tetragonal Zn3Al5 [No. 123] was studied in ML-r2SCAN meta-GGA, where its lowest plasmon equals 15.0 eV.

Within ML-r2SCAN+rVV10, tetragonal La2YSb2 [No. 127] is found to have a lowest plasmon of 13.0 eV.

Ca3LaZn8 [R3m] was studied in ML-r2SCAN meta-GGA, where its lowest plasmon equals 11.7 eV.

Within ML-r2SCAN meta-GGA, orthorhombic Ti4CoPd [No. 43] is found to have a lowest plasmon of 12.8 eV.

tetragonal Ag4Au5In [No. 123] was studied in ML-r2SCAN meta-GGA, where its lowest plasmon equals 11.6 eV.

Within ML-r2SCAN meta-GGA, hexagonal Sc3Ru2NiGa3 [No. 189] is found to have a lowest plasmon of 14.9 eV.

Within ML-r2SCAN meta-GGA, hexagonal Y3Cd3Au2Ga [No. 189] is found to have a lowest plasmon of 12.0 eV.

tetragonal La2Zn3RhMo4 [No. 115] was studied in ML-r2SCAN meta-GGA, where its lowest plasmon equals 13.3 eV.

tetragonal Pd3Al4 [No. 139] was studied in ML-r2SCAN meta-GGA, where its lowest plasmon equals 17.5 eV.

cubic Rh2ScZn [No. 225] was studied in ML-r2SCAN meta-GGA, where its lowest plasmon equals 12.3 eV.

Within ML-r2SCAN meta-GGA, orthorhombic Ti3Ac3Si4 [No. 38] is found to have a lowest plasmon of 13.8 eV.

Ir2Cu2Ag3 [P-1] was studied in ML-r2SCAN meta-GGA, where its lowest plasmon equals 14.8 eV.